Calculated results with some random noise added

With approximate HSE06, we obtain for carbon on the nitrogen site next to magnesium at a silicon site in β-Si3N4 (space group P63/m) (remark: C_N–Mg_Si can rearrange into a lower defect) a (+1/0) level measured from the valence band maximum of 0.61 eV.